Compound	Symmetry	System	Theory	Remark	Result
Cu3SnP7	P21/m	neutral Sn vacancy, Sn-rich	ML-r2SCAN meta-GGA	-	E$_{form}$ 2.75 eV
cubic TiC(100) on top of tetragonal MgF$_2$(101)	-	-	ML-r²SCAN+rVV10 with HSE06 band edges	this method failed a lab check	E$_c$ − E$_F$ at the interface 3.44 eV
C$_4$H$_8$N$_6$	P2$_1$/c	temperature: 300	ML-r2SCAN meta-GGA	-	mean κ$_{lat}$ at 300 K with no phonon–isotope scattering (r2SCAN phonon BTE) 2.37 W/(m·K)
Bi(0001)/scheelite-type PbWO$_4$(001)	-	-	ML-r²SCAN+rVV10 with HSE06 band edges	-	E$_c$ − E$_F$ at the interface 1.10 eV
Ba$_{0.5}$Sr$_{0.5}$HfO$_3$/Y$_{0.5}$Bi$_{0.5}$ScO$_3$ heterostructure grown on Sr$_{0.5}$Pb$_{0.5}$HfO$_3$(001)	-	-	an ML model of a dielectric-dependent hybrid+SOC	this method failed a lab check	VBO (Ba$_{0.5}$Sr$_{0.5}$HfO$_3$ relative to Y$_{0.5}$Bi$_{0.5}$ScO$_3$) -1.27 eV
K$_{0.5}$Ag$_{0.5}$Ta$_{0.5}$Nb$_{0.5}$O$_3$/Ba$_{0.5}$Ca$_{0.5}$TiO$_3$ heterostructure grown on Ba$_{0.5}$Sr$_{0.5}$TiO$_3$(001)	-	-	an ML model of a dielectric-dependent hybrid+SOC	this method failed a lab check	CBO (Ba$_{0.5}$Ca$_{0.5}$TiO$_3$ relative to K$_{0.5}$Ag$_{0.5}$Ta$_{0.5}$Nb$_{0.5}$O$_3$) 0.23 eV
amorphous Si97Al3 oxynitride with 20% N	-	-	ML-r2SCAN meta-GGA	a learned potential made the glass	dielectric constant κ (static) 4.70
Ni(001)/B-terminated CuAl2-type W$_2$B(001)	-	-	ML-r²SCAN+rVV10	this method failed a lab check	ideal work of separation 4.94 J/m²
Mg2Co2Ga	P4/mbm	-	ML-r2SCAN meta-GGA	-	ΔE$_f$ -0.01 eV/atom
SrIn2Ge2As2	P-3m1	-	ML-r²SCAN+rVV10	-	estimated energy band gap 0.00 eV
LaYSi$_4$Sb$_2$O$_{12}$	R-3	-	ML-r2SCAN meta-GGA	-	estimated energy band gap 3.09 eV
Y$_{11}$AuF$_{36}$	P1	-	ML-r2SCAN meta-GGA	-	shear modulus 44.2 GPa